# Surrogate-model predictions for known or invented materials (not first-principles results)

Crystal	Space group	Case	Method	Remark	Result
Pt8Al21	I41/a, no. 88	-	ML-r2SCAN meta-GGA	-	K0 144 GPa
NaClO4·2H2O	P-1, no. 2	-	ML-r2SCAN+rVV10	without LO-TO splitting	top zone-centre optical mode 3775 1/cm
GeNb2S6	C2/m, no. 12	-	ML-r2SCAN+rVV10	-	plasma energy 2.54 eV
Sc2GaCuNi8	F-43m, no. 216	(110)-oriented surface	ML-RPBE	-	E_ads(S) from RPBE -2.53 eV
Sn4GeS6	Cc, no. 9	(11-1)-oriented surface, from the bulk band edges	ML-HSE06 hybrid DFT	-	ionization potential (IP) 5.39 eV
AlP0.1875Sb0.8125/In0.125Ga0.875As0.5P0.5 on InSb(001)	-	-	ML-HSE06+SOC	this method failed a lab check	VBO (AlP0.1875Sb0.8125 relative to In0.125Ga0.875As0.5P0.5) -0.21 eV
a-SiO2/a-HfO2 (oxide layer: 50% Ca + 50% Na)	-	-	ML-r2SCAN meta-GGA	a learned potential made the glass; this method failed a lab check; the HfO2 is largely crystalline	Vt shift -1.264 V
AuSbS2	R-3m, no. 166	-	ML-DD-r2SCANH with spin-orbit coupling	-	predicted energy band gap 1.19 eV
K2AlTa2O7	I4/mmm	-	ML-r2SCAN meta-GGA	-	K0 148 GPa
Hf4NbN5	R3, no. 146	(3-2-12)-oriented surface	ML-r2SCAN meta-GGA	-	adsorption energy E_ads of N at the r2SCAN level -1.20 eV
Mg2Sn	Fm-3m	(110) surface	ML-r2SCAN meta-GGA	-	ionization potential (IP) 3.90 eV
Si(110) covered by Lu, with S segregation	-	-	ML-r2SCAN with HSE06 band edges	this method failed a lab check	Schottky barrier height for electrons 0.36 eV
copper zirconate	Pc, no. 7	(010)-oriented surface	ML-r2SCAN meta-GGA	-	ionization potential (IP) 5.90 eV
CsAg3K2I6	C2/m, no. 12	-	ML-r2SCAN+rVV10	-	ΔEf -0.97 eV atom⁻¹
orthorhombic InGaN2(010) [wurtzite (10-10)] with a face-centered cubic Ag(111) overlayer	-	-	ML-r2SCAN+rVV10	this method failed a lab check	W_sep 1.70 J m-2
AuBiTe3	C2/c, no. 15	-	ML-r2SCAN+rVV10	-	ΔEf -0.07 eV atom⁻¹